Na2Mn2Cr2As2O15 (P3, #143), (11-21) surface plane, from the bulk band edges by ML-r2SCAN+U => VBM depth below vacuum 7.28 eV
amorphous Ni–Ta–La alloy (63 at.% Ni, 21 at.% Ta and 16 at.% La) by ML-r2SCAN (remark: a learned potential made the glass; the modulus is about 15% above a fully relaxed glass's) => E 81 GPa
C6H10NKO9S (P-1) by ML-r2SCAN+rVV10 => electron effective mass 11.8 m_0
a-Si-Sc-Al-O-N (cation ratio Si:Sc:Al = 46:43:11, N/(N+O) = 0.17) by ML-r2SCAN (remark: a learned potential made the glass) => ΔE_form -2.91 eV/atom
MgAl2TeS6 (C2/c, #15) by ML-r2SCAN => effective mass of holes 1.46 m_0
BaAu2SnS4 (C222_1, #20), point defect Fe_Sn by ML-r2SCAN+rVV10 with HSE06 band edges (remark: further charges may be stable) => E(−/0) - E_VBM 0.21 eV
Cs2CdSnTe4 (Fddd, #70) by ML-r2SCAN+rVV10 => compression modulus 13.6 GPa
largely disordered LaRu on a HfSiO4 substrate by ML-r2SCAN (remark: a learned potential made the glass) => rigid work of separation 2.66 J/m²
crystalline Nb3WC4 on a ZrO2 substrate by ML-r2SCAN (remark: a learned potential made the glass) => rigid work of separation 1.68 J/m²
AgBS2 (I-42d), Sr on Ag's site by ML-r2SCAN with HSE06 band edges (remark: further charges may be stable) => E(−/0) - E_VBM 2.86 eV
Sr3Al2N4 (Pnna), (100) surface by ML-r2SCAN => E_surf 1.03 J/m²
Zr4Pd5 (Cmcm) by ML-r2SCAN => formation energy from the elements -0.70 eV/atom
crystalline Ta3ZrN4 on a SiO2 substrate by ML-r2SCAN (remark: a learned potential made the glass) => rigid work of separation 0.56 J/m²
InAl2P3 (Cc, #9) by ML-HSE06 => estimated energy gap 2.34 eV
TaAg2Cl5O (C2/m, #12) by ML-r2SCAN+rVV10 => estimated energy gap 1.97 eV
BaCuSn2O6 (Pbcn, #60) by ML-r2SCAN => compression modulus 117 GPa
Sr3NiO4 (Pmmn, #59) by ML-r2SCAN+U => electron effective mass 2.60 m_0
amorphous As34Sb24Se42 by an ML model of a learned potential => mass density 4.88 g/cm^3
Sr3Ga3SbSi2O14 (P321, #150), point defect N_O by ML-HSE06 (remark: further charges may be stable) => E(−/0) - E_VBM 2.63 eV
Pt8Al2Ge (P4/mmm, #123) by ML-r2SCAN => modulus of rigidity 90 GPa
H19C14N3O7 (P2_13, #198), point defect Au_O by ML-HSE06 (remark: further charges may be stable) => E(0/+) - E_VBM 1.82 eV
PbSnO3/BaZr0.5Ge0.5O3 on NdScO3(001) by an ML model of a dielectric-dependent hybrid+SOC (remark: this method failed a lab check) => valence band discontinuity ΔEv (positive if higher in the first layer) 0.77 eV
Ca4Sn3O10 (Pbca) by ML-r2SCAN+U => formation energy from the elements -2.64 eV/atom
Zr4Ti4HC7 (P-3m1) by ML-r2SCAN => compression modulus 219 GPa
BaGaFe4As2W (I4/mmm) by ML-r2SCAN => ρ(300 K) 74 μΩ·cm
Ba4Mg10InSi2Ge3 (P1) by ML-r2SCAN => formation energy from the elements -0.40 eV/atom
Pd2AlO6 (P4_2/mnm, #136) by ML-r2SCAN => plasma frequency ωp 1.51 eV
WRe2C (P3m1, #156) by ML-r2SCAN => modulus of rigidity 178 GPa
PbS (Fm-3m, #225), point defect Tl_Pb, at the chemical potential limit most favorable to the defect by ML-r2SCAN with HSE06 band edges (remark: further charges may be stable) => formation energy (EF = Eg/2) -0.23 eV
Y3SiSe2 (I4/mmm, #139) by ML-r2SCAN => modulus of rigidity 51 GPa
HfCr (Cmcm), Cr and Hf on each other's sites, charge: 0 by ML-r2SCAN => ΔE for site exchange of a nearby atom pair 1.41 eV
ordered CdSe0.25S0.75 (I-42m, #121) by ML-r2SCAN, averaged at 300 K, over all directions => direction-averaged hole mass 0.90 m_0